FeAsO₃ (C2/m, no. 12) has a room-temperature ML-estimated ionization potential I_p of 5.4 electron-volts.